Formula & Symmetry & Case & Functional & Remark & Result \\
\hline
orthorhombic Ge2NbTiY2 & Pnma & - & ML-r2SCAN & - & resistivity ρ at 300 K 91 μΩ·cm \\
Mg2PdF8 & C2/m & F vacancy & ML-DD-RSH-CAM & further charges may be stable & donor level (0/+1) above Ev 3.49 eV \\
triclinic Ge3PuTe6 & P-1 & (0 0 1) surface plane & ML-r²SCAN+rVV10 & - & E_vac − E_VBM 5.20 eV \\
tetragonal AlGa3P4 & I-42m & silicon on the gallium site, in the growth regime where the defect forms most readily & ML-r²SCAN with HSE06 band edges & further charges may be stable & defect formation energy with EF halfway between the VBM and CBM 0.12 eV \\
hexagonal ScAl3C3(10-14)/hexagonal GaS(0001) interface & - & - & ML-r²SCAN+rVV10 with HSE06 band edges & - & VBM of ScAl3C3 relative to GaS 1.87 eV \\
LaB6(111) with a Pt(001) overlayer & - & - & ML-r²SCAN+rVV10 & this method failed a lab check & work of separation 3.49 J m⁻² \\
rhombohedral PPt & R-3m & (10-11) surface plane & ML-r2SCAN & - & work function 5.11 eV \\
amorphous Se0.54As0.31Sb0.15 & - & - & ML-r2SCAN & a learned potential made the glass & dielectric constant κ (static) 16.0 \\